ML estimates for real and hypothetical materials

formula; symmetry; functional; result
AgSn3PtGa; Cm; ML-r2SCAN; smallest eigenvalue of the unscreened plasma frequency tensor 4.4 eV
C14H12O6S3; C2/c; ML-r2SCAN; r2SCAN band gap before spin-orbit correction 1.7 eV